# Surrogate-model predictions for possibly hypothetical materials

| formula | symmetry | theory | electronic permittivity |
|---|---|---|---|
| rhombohedral Al$_{3}$Bi$_{4}$FeO$_{12}$ | R3c, #161 | ML-HSE06 | 5.27 |